We used a machine-learned model to estimate what the named method would give for every value below; these are not calculations or measurements. Some random noise has been added.

The ML-estimated HSE06 result for the binding energy (cost of moving the two defects far apart, all species neutral) of a pair of adjacent defects in diamond comprising La on a host lattice site and an interstitial B atom is 5.25 eV.
In ML-estimated HSE06, the defect-defect binding energy associated with a complex of Pt at a site normally held by Si and Pt at an interstitial site at nearest-neighbour separation in ZrSiO4 (remark: all defects neutral) is about 5.9 eV.
The ML-estimated HSE06 number for the complex binding energy (sum of the two neutral formation energies minus that of the neutral pair) of a single F atom replacing O in the first coordination shell of As at a site normally held by Ti in anatase TiO2 is about 1.02 eV.
The pair stabilization energy (energy saved by combining two neutral defects into a neutral complex) obtained with ML-estimated HSE06 for the nearest-neighbour pair of the Re_Zn substitutional defect and a single Si atom replacing Se in zinc-blende ZnSe is 3.3 eV.
In the case of the 1NN complex of an interstitial O atom with a single Mo interstitial in rutile SnO2 (remark: all defects neutral), the pair binding energy from ML-estimated HSE06 is about 3.3 eV.
Evaluating the pair binding strength (energy by which the neutral pair lies below its separate neutral constituents) for an empty O lattice site directly beside the Ag_Al substitutional defect in rhombohedral LaAlO3 with ML-estimated HSE06 gives 6.7 eV.
In ML-estimated HSE06, the binding energy associated with an interstitial H atom with one Br atom in place of a host As atom as its nearest neighbour in AlAs (remark: all defects neutral) is about 1.42 eV.
When a complex of Ca on the In sublattice and the Fe_i defect at nearest-neighbour separation in bixbyite In2O3 is treated with ML-estimated HSE06, the binding energy (neutral pair relative to its separate neutral parts, positive if bound) is 3.3 eV.
This section concerns the Cl_N substitutional defect adjacent to Ag on the Al sublattice in wurtzite AlN, whose pair binding energy (energy of the isolated neutral defects minus that of the neutral pair) in ML-estimated HSE06 is 5.85 eV.
Evaluating the association energy (energy released on pairing, with all species neutral) for P on the Cd sublattice immediately neighbouring a single Sb atom replacing Te in zinc-blende CdTe with ML-estimated HSE06 gives about 1.68 eV.
Modelling the first-neighbour pair formed by one W atom in an interstitial position and one Te atom in place of a host S atom in bulk 2H-MoS2 with ML-estimated HSE06, one finds that the pairing energy (isolated neutral defects minus neutral pair, positive if bound) is -0.69 eV.
For the binding energy of an added Na atom on top of the layer and one Ti atom adsorbed on the sheet side by side in monolayer MoS2 (remark: all defects neutral), ML-estimated HSE06 yields 2.79 eV.
The table lists the ML-estimated HSE06 binding energy (energy released when two neutral defects form a neutral pair) for a pair of adjacent defects in cuprite Cu2O comprising interstitial Ni and the H_O substitutional defect as 1.52 eV.
Based on ML-estimated HSE06, the neutral-pair binding energy (positive when the pair is more stable than its separate neutral parts) for the Pt interstitial next to the N-on-O substitution in Y2O3 is estimated at about 3.7 eV.
If you need the binding energy (drop in energy from two distant neutral defects to one neutral pair) for the V_Si defect in Si2N2O after capturing an extra Ag atom between lattice sites, ML-estimated HSE06 gives 6.43 eV.
The value we adopt for the ML-estimated HSE06 defect binding energy (pair and separate parts all uncharged, positive means bound) of a single Sn atom replacing Si and the Zr vacancy on neighbouring sites in ZrSiO4 is about 2.2 eV.
Method: ML-estimated HSE06; property: neutral-pair binding energy; structure: a complex of an extra Au atom between lattice sites and a single Li interstitial at nearest-neighbour separation in fluorite CaF2; value: 4.19 eV.
Within the ML-estimated HSE06 approximation, the defect-pair binding energy for the nearest-neighbour pair of C substituting for Ga and substitutional Se on the As site in zinc-blende GaAs (remark: all defects neutral) takes the value about 0.34 eV.
